Estimates for ideal, clean interfaces

With ML-predicted r2SCAN+rVV10, we obtain for LaMg(100) on top of InGaN<sub>2</sub>(010) [wurtzite (10-10)] (remark: this method failed a lab check: work of separation) a work of separation (WoS) of 2.62 J m-2.